# Properties predicted by machine learning for possibly hypothetical materials

TeAs2SeS [Imm2], (010) surface, from the bulk band edges
functional: ML-r²SCAN+rVV10
VBM depth below vacuum: 5.13 eV

Mg$_{3}$Cd$_{2}$Se$_{5}$(001) [I-4m2, tetragonal], from the bulk band edges
functional: ML-hybrid DFT (HSE06)
VBM depth below vacuum: 6.30 eV

KNaNbOF$_{5}$(112) [P4/nmm, tetragonal], from the bulk band edges
functional: ML-hybrid DFT (HSE06)
VBM depth below vacuum: 9.36 eV

LiCaMgAlS$_{4}$(010) [Pc, monoclinic], from the bulk band edges
functional: ML-hybrid DFT (HSE06)
VBM depth below vacuum: 6.69 eV

Na6Ti2O7 [P2/c], (110) surface, from the bulk band edges
functional: ML-hybrid DFT (HSE06)
VBM depth below vacuum: 5.46 eV

GeO$_{2}$(001) [Pbcn, orthorhombic], from the bulk band edges
functional: ML-DFT (r2SCAN)
VBM depth below vacuum: 8.46 eV

B$_{16}$P$_{2}$Pd$_{2}$O$_{9}$(001) [P-1, triclinic], from the bulk band edges
functional: ML-hybrid DFT (HSE06)
VBM depth below vacuum: 6.54 eV

MnAl$_{2}$N$_{3}$(010) [Cmc2$_{1}$, orthorhombic], from the bulk band edges
functional: ML-hybrid DFT (HSE06)
VBM depth below vacuum: 5.42 eV

TaV$_{3}$O$_{10}$(001) [P4/n, tetragonal], from the bulk band edges
functional: ML-hybrid DFT (HSE06)
VBM depth below vacuum: 9.03 eV

Na$_{6}$VO$_{5}$Br(331) [F-43m, cubic], from the bulk band edges
functional: ML-hybrid DFT (HSE06)
VBM depth below vacuum: 5.48 eV

Cu$_{3}$Fe$_{4}$AuO$_{8}$(01-15) [R-3m, rhombohedral], from the bulk band edges
functional: ML-r²SCAN+U
VBM depth below vacuum: 5.07 eV

Mn3Fe2V(PO4)6 [P1], (100) surface, from the bulk band edges
functional: ML-r²SCAN+U
VBM depth below vacuum: 6.89 eV

LiLa(SO$_{4}$)$_{2}$(010) [P2$_{1}$/c, monoclinic], from the bulk band edges
functional: ML-DFT (r2SCAN)
VBM depth below vacuum: 8.03 eV

MgTiF6 [Fm-3m], (110) surface, from the bulk band edges
functional: ML-hybrid DFT (HSE06)
VBM depth below vacuum: 11.99 eV

Al$_{5}$As$_{4}$P(001) [I-4m2, tetragonal], from the bulk band edges
functional: ML-hybrid DFT (HSE06)
VBM depth below vacuum: 5.80 eV

ZnBAsTe(11-20) [R3m, rhombohedral], from the bulk band edges
functional: ML-r²SCAN+rVV10
VBM depth below vacuum: 4.69 eV

Sr3Al2N4 [Pnna], (001) surface, from the bulk band edges
functional: ML-hybrid DFT (HSE06)
VBM depth below vacuum: 2.74 eV

Tl3UF7 [Cm], (001) slab, from the bulk band edges
functional: ML-r²SCAN+U
VBM depth below vacuum: 4.94 eV

CsHg$_{5}$Cl$_{11}$(20-1) [C2/m, monoclinic], from the bulk band edges
functional: ML-hybrid DFT (HSE06)
VBM depth below vacuum: 7.96 eV

PrO(NO3) [Pcca], (101) surface, from the bulk band edges
functional: ML-hybrid DFT (HSE06)
remark: 4f levels left out
VBM depth below vacuum: 8.02 eV

Ba$_{3}$Y$_{4}$O$_{9}$(10-11) [R32, rhombohedral], from the bulk band edges
functional: ML-hybrid DFT (HSE06)
VBM depth below vacuum: 5.46 eV

KAs$_{4}$O$_{6}$(N$_{3}$) [P6/mmm, hexagonal], (11-20) surface, from the bulk band edges
functional: ML-DFT (r2SCAN)
VBM depth below vacuum: 5.16 eV

K$_{3}$SbTe$_{3}$(210) [P2$_{1}$3, cubic], from the bulk band edges
functional: ML-r²SCAN+rVV10
VBM depth below vacuum: 4.47 eV

Gd$_{2}$OS$_{2}$(10-2) [P2$_{1}$/c, monoclinic], from the bulk band edges
functional: ML-hybrid DFT (HSE06)
VBM depth below vacuum: 6.14 eV